Rough figures, taken from calculations and perturbed at random.

Modelling Ta diffusing interstitially in orthorhombic disilicon dinitride oxide (q = +2, unpaired electrons: 3) with approximate r2SCAN meta-GGA, one finds that the upper bound on the migration barrier in the (1 0 0) plane is about 3.9 eV.
The table lists the approximate HSE06 hybrid DFT binding energy for neutral pair from neutral constituents (positive if bound) for Be on Al's site next to C on N's site in wurtzite AlN (P63mc) as about 1.00 eV.
Property: ideal work of separation (W_sep); system: hexagonal close-packed Os(0001)/trigonal Ge₂As₂Te₅(0001) (remark: this method failed a lab check: work of separation); approximate r2SCAN+rVV10 value: about 1.68 J/m^2.
Method: approximate r2SCAN meta-GGA; property: E_seg (relative to bulk InP); structure: Cu as an interstitial at the interface of In0.5Ga0.5As on InP(001) (1.43×10¹⁴ per cm²); value: -0.06 eV.
